Estimates for ideal, clean interfaces

formula, functional, work of separation [J m-2]
W2C(010) with a Ta5Si3(110) overlayer, surrogate r2SCAN+rVV10, 6.2